Machine-learning estimates, not calculations

{"compound": "trigonal La₂O₃ (01-11) with an Ag₂BaS₂ (0001) overlayer", "method": "estimated r²SCAN+rVV10", "work of separation W_sep [J/m2]": 0.78}
{"compound": "Fd-3m Si(111) on R-3m Ca2AsI(0001)", "method": "estimated r²SCAN+rVV10", "work of separation W_sep [J/m2]": 0.69}
{"compound": "Immm Li2PdO2(001) on Pnna SnWO4(010)", "method": "estimated r²SCAN+rVV10", "work of separation W_sep [J/m2]": 0.54}
{"compound": "YbIn (110) with a monoclinic MoO₂ (010) overlayer", "method": "estimated r²SCAN+rVV10", "work of separation W_sep [J/m2]": 2.01}